These calculated values have been blurred a little, so none is exact

With approximate hybrid DFT (HSE06), we obtain for the complex formed by substitutional carbon on the oxygen site and substitutional nitrogen on the oxygen site in ordered Hf₀.₅Zr₀.₅O₂ [Pc, #7] (ordered alloy phase) (remark: C_O–N_O(+5) may not be converged; the host may rearrange around C_O(+6); C_O(+6) may not be converged; a level of C_O–N_O may be missing) a binding energy of the complex for C(O)[6+] + N(O)[-] -> (C(O)–N(O))[5+] (> 0 is attractive) of 2.94 eV. With approximate hybrid DFT (HSE06), we obtain for the complex formed by substitutional sulfur on the oxygen site and the oxygen self-interstitial in monoclinic HfO₂ [P2₁/c, #14] (remark: S_O–O_i(0) has rearranged away from the named sites) a binding energy of the complex for S(O)[0] + Oᵢ[0] -> (S(O)–Oᵢ)[0] (> 0 is attractive) of 2.02 eV. With approximate hybrid DFT (HSE06), we obtain for the complex formed by substitutional gallium on the silicon site and substitutional germanium on the silicon site in 4H-SiC [P6₃mc, #186] (remark: Ga_Si–Ge_Si(+1) may not be converged; at or just beyond a band edge in HSE06) a charge-state transition level (0/+) referenced to the VBM of 0.03 eV. With approximate DFT (r2SCAN), we obtain for Sbᵢ migration in ZrSiO₄ [I4₁/amd, #141] (zircon-type, q=+3) an Em along [0 0 1] of 1.46 eV. With approximate DFT (r2SCAN), we obtain for Sbᵢ migration in lanthanum oxide (La₂O₃) [P3̄m1, #164] (hexagonal, q=-1) a migration energy for two-dimensional diffusion in the (0 0 1) plane of 0.2 eV. With approximate hybrid DFT (HSE06), we obtain for C on N's site next to S on N's site in wurtzite GaN [P63mc] a binding energy of the complex for C(N)[-] + S(N)[+] -> (C(N)–S(N))[0] (> 0 is attractive) of 0.65 eV. With approximate hybrid DFT (HSE06), we obtain for the complex formed by substitutional carbon on the oxygen site and substitutional titanium on the zirconium site in m-ZrO₂ (remark: the host may rearrange around C_O–Ti_Zr(+6); C_O–Ti_Zr(+6) may not be converged; C_O(+6) may not be converged; the host may rearrange around Ti_Zr(+2)) a binding energy of the complex for Fermi level at the host's own trapped hole's level (> 0 is attractive) of 0.35 eV. With approximate hybrid DFT (HSE06), we obtain for Zr migration by the interstitial mechanism in SiGe [F-43m] (ordered zinc-blende, charge +1, unpaired electrons: 3) (remark: If the spin changes on the way, to 1 unpaired electrons, the barrier in r2SCAN could be as low as 1.99 eV; If the spin changes on the way, to 1 unpaired electrons, the barrier in HSE06 could be as low as 2.05 eV) a 3D migration barrier of 2.54 eV. Calculations on Agᵢ migration in C [Fd3̄m, #227] (diamond-cubic, q=+1) with approximate DFT (r2SCAN) yield a 3D migration barrier of 4.11 eV. Calculations on the complex formed by hydrogen at an interstitial site and hydrogen at an interstitial site in sphalerite ZnSe with approximate hybrid DFT (HSE06) yield a charge-state transition level (0/2+) referenced to the VBM of 0.29 eV. With approximate hybrid DFT (HSE06), we obtain for the complex formed by substitutional nitrogen on the oxygen site and hydrogen at an interstitial site in anatase (TiO₂) (remark: the host may rearrange around N_O–H_i(+8); N_O–H_i(+8) may not be converged; the host may rearrange around N_O(+7); N_O(+7) may not be converged) a binding energy of the complex for N(O)[7+] + Hᵢ[+] -> (N(O)–Hᵢ)[8+] (> 0 is attractive) of -0.8 eV. With approximate hybrid DFT (HSE06), we obtain for the complex formed by substitutional carbon on the silicon site and copper at an interstitial site in low quartz (SiO₂) (remark: C_Si–Cu_i(-2) can rearrange into a lower defect; the host may rearrange around C_Si–Cu_i(-2); some electrons of C_Si–Cu_i(-2) may be the host's own; C_Si–Cu_i(-3) can rearrange into a lower defect; the host may rearrange around C_Si–Cu_i(-3); some electrons of C_Si–Cu_i(-3) may be the host's own; C_Si–Cu_i(-3) may not be converged; C_Si–Cu_i can rearrange into a lower defect) a charge-state transition level (3-/2-) under the CBM of 0.12 eV. Calculations on the complex formed by substitutional fluorine on the oxygen site and substitutional nitrogen on the oxygen site in alpha-Al₂O₃ [R3̄c, #167] with approximate hybrid DFT (HSE06) (remark: F_O–N_O(+4) may not be converged; the host may rearrange around F_O–N_O(+4); N_O(+4) may not be converged) yield a binding energy of the complex for Fermi energy at the valence band edge (> 0 is attractive) of -1.32 eV. Calculations on interstitial vanadium diffusion in yttrium oxide (Y₂O₃) [Ia3̄, #206] (bixbyite, q=+2, unpaired electrons: 3) with approximate DFT (r2SCAN) yield a 3D migration barrier of 2.13 eV. Calculations on the complex formed by a substitutional zinc atom and the silicon self-interstitial in diamond cubic Si [Fd3̄m, #227] with approximate hybrid DFT (HSE06) (remark: Zn_Si–Si_i(+2) has rearranged away from the named sites) yield a binding energy of the complex for Zn(Si)[0] + Siᵢ[2+] -> (Zn(Si)–Siᵢ)[2+] (> 0 is attractive) of 3.4 eV. Calculations on the complex formed by substitutional fluorine on the oxygen site and substitutional lithium on the gallium site in β-Ga₂O₃ with approximate hybrid DFT (HSE06) yield a charge-state transition level (-/0) referenced to the VBM of 1.37 eV.